Crystal, Symmetry, Case, Method, Formation energy of a close antisite pair [eV]
Y4Al6Cu3Ag3S6O12, P21, "Ag and Cu on each other's sites, charge: 0", ML-r2SCAN meta-GGA, 0.08
BiCdVLiTe3, #164, "one tellurium and one vanadium atom with their lattice sites swapped, charge: 0", ML-r2SCAN+rVV10, 3.53
Ca3TlBi2, P4/mmm, "Tl and Ca on each other's sites, charge: 0", ML-r2SCAN+rVV10, 1.38
Ga5Ti6, #72, "(Ga_Ti + Ti_Ga) defect complex, charge: 0", ML-r2SCAN meta-GGA, 1.50
Ta3TiC4, #221, "(Ti_Ta + Ta_Ti) defect complex, charge: 0", ML-r2SCAN meta-GGA, -0.12
Rh4MgY6Li2, #216, "(Y_Rh + Rh_Y) defect complex, charge: 0", ML-r2SCAN meta-GGA, 2.81
KCdCl2F, P21/m, "Cl and K on each other's sites, charge: 0", ML-r2SCAN meta-GGA, 3.36
NiLa3, #62, "(La_Ni + Ni_La) defect complex, charge: 0", ML-r2SCAN meta-GGA, 2.70